Crystal & Method & Remark & Unrelaxed work of separation [J/m²] \\
\hline
Al$_{3}$Ta gate electrode on a-SiO$_{2}$ & ML-r2SCAN & a learned potential made the glass & 0.8 \\
Os$_{3}$Au gate electrode on a-Al$_{2}$O$_{3}$ & ML-r2SCAN & a learned potential made the glass & 0.9 \\
crystalline Mo3Mg on amorphous ZrO2 & ML-r2SCAN & a learned potential made the glass & 2.7 \\
Ru$_{3}$Bi gate electrode on a-ZrO$_{2}$ & ML-r2SCAN & a learned potential made the glass & 0.2 \\
La$_{3}$Ru gate electrode on a-Al$_{2}$O$_{3}$ & ML-r2SCAN & a learned potential made the glass & 2.8 \\
crystalline Nb$_{3}$Pt gate electrode on a-ZrO$_{2}$, interfacial oxygen 7 nm⁻² & ML-r2SCAN & a learned potential made the glass & 3.2 \\
crystalline ScVN$_{2}$ gate electrode on a-ZrO$_{2}$ & ML-r2SCAN & a learned potential made the glass & 2.1 \\
largely disordered AlHf on amorphous ZrO2 with 4.5 O/nm² between them & ML-r2SCAN & a learned potential made the glass & 3.6 \\
crystalline MoVN$_{2}$ gate electrode on a-SiO$_{2}$ & ML-r2SCAN & a learned potential made the glass & 0.8 \\
LaCd gate electrode on a-ZrO$_{2}$ & ML-r2SCAN & a learned potential made the glass & 3.2 \\
GaLa gate electrode on a-HfSiO$_{4}$, interfacial oxygen 2 nm⁻² & ML-r2SCAN & a learned potential made the glass & 2.2 \\
BiSc gate electrode on a-HfO$_{2}$ & ML-r2SCAN & a learned potential made the glass & 2.0 \\
crystalline Ta$_{3}$CoN$_{4}$ gate electrode on a-HfSiO$_{4}$ & ML-r2SCAN & a learned potential made the glass & 0.8 \\
MgW gate electrode on a-Al$_{2}$O$_{3}$ & ML-r2SCAN & a learned potential made the glass & 1.7 \\
Mo$_{3}$Sn gate electrode on a-ZrO$_{2}$ & ML-r2SCAN & a learned potential made the glass & 1.0 \\
Tc$_{3}$Cd gate electrode on a-Al$_{2}$O$_{3}$ & ML-r2SCAN & a learned potential made the glass & 0.9 \\